| crystal | symmetry | system | method | remark | result |
|---|---|---|---|---|---|
| orthorhombic SrSi₄HgSe₇S | Fmm2, No. 42 | - | ML-r2SCAN+rVV10 | - | effective mass of a hole (m*h) 1.7 m0 |
| monoclinic Bi₂AsS₂ | C2/m, No. 12 | Br_S | ML-DD-RSH-CAM | further charges may be stable | ε(+/0) − Ev 0.6 eV |
| triclinic CaCuNiTe₃ | P1, No. 1 | - | ML-r2SCAN+rVV10 | - | bulk modulus B 39 GPa |
| orthorhombic MnCuAg₂Se₂ | Pnma, No. 62 | Pm_Cu | ML-r2SCAN with HSE06 band edges | further charges may be stable; 4f levels left out | acceptor ionization energy (0/−) 1.0 eV |